Q: What does ML-r²SCAN+rVV10 give for monoclinic SmScBe2In6S14 [P21, No. 4] (remark: 4f levels left out)?
A: The estimated band gap is 2.11 eV.

Task: estimate the ML-r²SCAN result for orthorhombic TiMn3Zn3CrCo8 [Fmmm, No. 69].
Answer: estimated band gap 0.00 eV

Q: What does ML-r²SCAN+rVV10 give for trigonal Gd4GeTe2O [P3m1, No. 156]?
A: The estimated band gap is 0.00 eV.

Q: What does ML-r²SCAN+U+rVV10 give for orthorhombic Rb4CuSb2Cl12 [Pmm2, No. 25]?
A: The estimated band gap is 0.43 eV.